Machine-learning estimates, not calculations

At the ML-predicted HSE06 level, Al on Si's site next to O on Si's site in diamond cubic Si [Fd-3m] (remark: shallow levels aren't counted) shows a transition level ε(0/-1) measured from the VBM of 0.93 eV.